Output of a DFT surrogate for possibly hypothetical materials.

Calculations on the (100) surface of Ti10SHf10 in P4/mmm with ML-r2SCAN yield a surface energy of 1.80 J/m2.
With ML-RPBE, we obtain for the (113) surface plane of BiTlSe2 in P4/mmm a surface energy of 0.04 J/m2.